* BaO(100) covered by RbErO2(0001): ML-r2SCAN+rVV10 (remark: this method failed a lab check) work of separation 0.20 J m-2